Approximate values: calculated results with some random noise added.

The approximate DFT-r2SCAN data give the segregation energy (from the interior of Si) for the Si0.75Ge0.25/Si(001) heterojunction with Li incorporated interstitially at the interface (1.69×10¹⁴/cm²) (remark: the alloy is an ordered stand-in) as -0.03 eV.
If you need the hole barrier from the first layer into the second for the ZnMgSe (81.25% Zn)/ZnSeTe (18.75% Te) interface, coherently strained to (001)-oriented GaAs, approximate HSE06+SOC gives about -0.65 eV.
Using approximate DFT-r2SCAN, we find that the migration barrier (in all three dimensions) for v_B-mediated Ca_B diffusion in zincblende boron nitride (F-43m, 4- charge state) is about 4.03 eV.
For W hopping between interstitial positions in zincblende aluminum arsenide (F-43m, neutral charge state) (remark: At the highest saddle the closed shell isn't the lowest electronic state; If the spin changes on the way, to 2 unpaired electrons, the barrier in r2SCAN could be as low as 2.65 eV), the migration barrier (in all three dimensions) expected from approximate DFT-r2SCAN is about 2.68 eV.
For a system consisting of Mn in the Ni matrix (T = 750 K), the approximate DFT-r2SCAN free energy of segregation to grain boundaries is about -0.15 eV.
Approximate DFT-HSE06 predicts the binding energy (positive if they attract) (between neutral defects) for the La–F complex (La_Sr–F_O) in tetragonal strontium titanate (remark: sensitive to the host's soft mode; the perfect host can distort, which the reference lacks) to be about -0.99 eV.
The approximate DFT-HSE06 energy relative to the main interface site (in place of Ga, in the interior of GaN) for Sn in place of Al or Ga at the interface of AlN on GaN(0001) (2.85×10¹⁴ per cm²) is about -0.11 eV.
The electron barrier from the lower sheet into the upper obtained with approximate r2SCAN+rVV10 with HSE06 band edges for BN on WTeS is 3.58 eV.
With approximate DFT-r2SCAN, the lowest energy found relative to the nearest pair (charge -2, 4.0 Å apart) for F on O's site next to a vacancy of Sc in cubic Sc2O3 (Ia-3) is 0.6 eV.
Entry for Cl on O's site next to Zr on Ga's site in beta-Ga2O3 (C2/m): approximate DFT-HSE06 binding energy (positive if they attract) (between neutral defects) = about -0.66 eV.
Note that the approximate HSE06+SOC hole barrier from the first layer into the second for Hg0.6875Mg0.3125Se/CdSe on GaSb(001) is about 0.29 eV.
Within the approximate DFT-r2SCAN approximation, the migration barrier (within the (0 0 1) plane) for Au hopping between interstitial positions in tetragonal tin monoxide (P4/nmm, 1+ charge state) takes the value 0.53 eV.
The electron barrier for Si(110) covered by Ti2Ga (remark: this method failed its lab check), according to approximate r2SCAN with HSE06 band edges, is 0.11 eV.
Method: approximate DFT-HSE06; property: binding energy (positive if they attract) (between neutral defects); structure: the Li–C complex (Li_Ga–C_N) in hexagonal gallium nitride (remark: C_N–Li_Ga can rearrange into a lower defect); value: 1.48 eV.
We consider v_Ni-mediated Co_Ni diffusion in fcc nickel (Fm-3m), for which the approximate DFT-r2SCAN activation energy of diffusion is about 3.2 eV.
For reference, the approximate DFT-r2SCAN upper bound on the migration barrier (in all three dimensions) for N migration by the interstitial mechanism in Al2O3 (C2/m, θ-phase, charge -3) is 3.76 eV.
